Neither calculated nor measured, every value below is a machine-learned model's estimate of what the named method would find. Some random noise has been added.

The predicted defect binding energy (pair and separate parts all uncharged, positive means bound) for C (Fd-3m) containing the Ti interstitial and a single Bi atom replacing C as nearest neighbours, using surrogate HSE06, is 1.9 eV.
The surrogate HSE06 pair dissociation energy (energy needed to split the neutral pair into isolated neutral defects) for Si containing a single Fe interstitial and the Ge-on-Si substitution as nearest neighbours is 0.4 eV.
For the work of adhesion (energy per area to part the interface into relaxed surfaces, leaving the impurity where the energy is lower) of Mo2C(111) (ζ-Fe2N structure) covered first with H at an areal density of 12.2 nm^-2 and then with TiN(001) (remark: this method has passed no lab check, and failed one on pairs that react), surrogate r2SCAN+rVV10 yields about 1.4 J/m².
System: Cd(0001) in contact with B-ended aluminium diboride-type AlB2(0001) across an interface containing an amount of S equivalent to 3/4 ML (remark: this method has passed no lab check, and failed one on pairs that react); functional: surrogate r2SCAN+rVV10; relaxed adhesion energy (work per area to split the interface, minimized over which surface keeps the impurity): 0.6 J/m².
We consider the nearest-neighbour pair of the Au interstitial and the Te_O substitutional defect in In2O3, for which the surrogate HSE06 binding energy (drop in energy from two distant neutral defects to one neutral pair) is 0.3 eV.
Method: surrogate r2SCAN; property: interfacial dopant segregation energy; structure: substitutional Si on the Ge site at the interface of Ge(111) with an overlayer of Ir2Si (Co2Si type) (remark: an idealized interface); value: about -0.5 eV.
The relaxed work of adhesion that surrogate r2SCAN assigns to In(101) in contact with C-ended ζ-Fe2N-type W2C(110) across an interface containing 2.5e14 O atoms per square centimetre (remark: not checked against measurements) is 0.9 J/m2.
If you need the impurity-modified work of separation for a film of Ni(001) on HfO2(001) (baddeleyite structure) with S at a dose of 5.7e14 cm^-2 at the interface (remark: not checked against measurements), surrogate r2SCAN gives 0.1 J/m².
For one Mn atom in an interstitial position placed at the Zr5Ge3-on-SiGe(110) interface (remark: an idealized interface), the surrogate r2SCAN minimum segregation energy (interface minus semiconductor interior, at the most favourable site) is -1.94 eV.
The entry for the HfGe2/Si(110) interface with Se occupying one Si site (remark: an idealized interface) records the surrogate r2SCAN segregation energy per dopant atom as about -2.61 eV.
If you need the pair binding energy (neutral charge states, negative if unbound) for interstitial B in the first coordination shell of substitutional C on the S site in MoS2 (P63/mmc), surrogate HSE06 gives about 2.8 eV.
The table lists the surrogate HSE06 defect binding energy (pair and separate parts all uncharged, positive means bound) for a complex of Pt occupying one W site and substitutional O on the Se site at nearest-neighbour separation in monolayer WSe2 as 0.05 eV.
The surrogate r2SCAN result for the dopant segregation energy (positive if the dopant prefers the semiconductor interior to every interface site) of the Ca5Ge3/Si(001) heterointerface hosting Pd at an interstitial site (remark: an idealized interface) is -1.7 eV.
